Machine-learning estimates, not calculations

At the estimated r2SCAN+rVV10 level, tetragonal tantalum dioxide (100) grown on rhombohedral nickel(II) sulfide (02-21) shows a work of separation of 1.12 J/m².
At the estimated r2SCAN+rVV10 level, cubic PtSn2(111) grown on cubic zirconium dodecaboride (111) shows a work of separation of 1.76 J/m².
At the estimated r2SCAN+rVV10 level, cubic PtSn2(110) grown on cubic cadmium telluride (110) (remark: this method failed a lab check: work of separation) shows a work of separation of 0.71 J/m².
At the estimated r2SCAN+rVV10 level, 3C-Ag(110) grown on hexagonal Sc5Ge3(10-11) shows a work of separation of 2.24 J/m².
At the estimated r2SCAN+rVV10 level, hcp erbium(10-11) grown on trigonal magnesium chloride (0001) (remark: this method failed a lab check: work of separation) shows a work of separation of 0.39 J/m².
According to estimated r2SCAN+rVV10, CsCl-type YAg(110) grown on tantalum nitride (10-10) [P-62m] has a work of separation of 4.06 J/m².
At the estimated r2SCAN+rVV10 level, 413 MAX phase AlTi4N3(0001) grown on orthorhombic Ru2Si(001) shows a work of separation of 5.23 J/m².
At the estimated r2SCAN+rVV10 level, P42/mnm RuO2(110) on P-4m2 InGaSb2(001) [zincblende (100)] (remark: this method failed a lab check: work of separation) shows a work of separation of 1.6 J/m².